Estimates, from a fitted model

# ML-estimated volume per atom V₀ [Å³ per atom]; ML-estimated volume modulus [GPa]; ML-estimated highest phonon frequency [cm⁻¹]; ML-estimated enthalpy of formation from the elements [eV/atom]
intermetallic SrSn<sub>2</sub> (#194) | 32, 36.7, 162, -0.53
Cs<sub>2</sub>CuBr<sub>0.9</sub>Cl<sub>3.1</sub> | 33, 15.5, 320, -1.64
RuSi<sub>3</sub> (#221) | 13.5, 162, 394, -0.14
H<sub>2</sub>C<sub>3</sub>Te<sub>2</sub>Se<sub>4</sub>F<sub>6</sub> | 19.0, 11.3, 2322, -0.72
SrLa2HgO5 | 16.3, 100, 605, -2.90
BeGeAs2 | 19.6, 78, 555, -0.21
NaNdH2W2Se9 | 25, 23.5, 989, -0.67
N<sub>6</sub>O<sub>3</sub>Rb<sub>2</sub>S<sub>6</sub>Ta<sub>6</sub>Zn<sub>2</sub> (#185) | 18.0, 88, 1001, -1.40
intermetallic Ca<sub>2</sub>NbBi<sub>3</sub> | 29, 48.5, 243, -0.60
ruthenium nickel manganese oxide (Ru<sub>2</sub>NiMn<sub>3</sub>O<sub>9</sub>) | 10.3, 175, 668, -1.60
gold zinc phosphide (Au<sub>5</sub>ZnP) | 16.9, 120, 248, -0.07
MnH6C3NOF5 | 10.2, 19.2, 2890, -1.24
rubidium potassium zinc fluoride (Rb<sub>2</sub>KZnF<sub>6</sub>) | 17.1, 36.1, 433, -2.68
Hf<sub>3</sub>NO<sub>2</sub> | 12.0, 239, 536, -2.52
TaC<sub>5</sub>N<sub>2</sub>H<sub>5</sub>O<sub>2</sub> | 11.5, 17.1, 3282, -0.46
F<sub>4</sub>INRb<sub>6</sub> | 27, 21.4, 643, -2.13
CFO<sub>3</sub>PbRb | 17.0, 37.1, 1370, -1.88
H9S3Br3Cl4O4 | 16.7, 10.0, 2692, -0.57
TiGaH9C3Br2O | 13.0, 11.1, 2907, -0.52
BFeOP | 10.6, 138, 975, -1.25
Ge<sub>3</sub>O<sub>13</sub>Sm<sub>5</sub> | 14.4, 104, 805, -3.16
magnesium rhodium antimonide (MgRhSb) | 19.3, 105, 262, -0.58
PrNiGe | 20, 99, 235, -0.76
Cs<sub>2</sub>O<sub>13</sub>P<sub>4</sub>Si | 15.3, 41.4, 1276, -2.61
lanthanum(II) fluoride | 16.8, 80, 338, -3.91
strontium indium copper oxide (Sr<sub>2</sub>InCu<sub>3</sub>O<sub>7</sub>) | 12.5, 115, 592, -1.77
Br<sub>2</sub>O<sub>3</sub>SeZn<sub>2</sub> | 21, 24.5, 817, -1.24
Mo(SbS2)2 | 23, 33.0, 409, -0.46
Ho<sub>2</sub>NiO<sub>12</sub>Si<sub>4</sub> | 11.9, 126, 1101, -3.19
KO<sub>7</sub>SiYb<sub>3</sub> | 13.0, 128, 888, -3.45
H4AuC2I2N3 | 17.4, 10.8, 3385, 0.09
neodymium ytterbium iron sulfide (Nd<sub>3</sub>YbFeS<sub>7</sub>) | 22, 72, 359, -2.01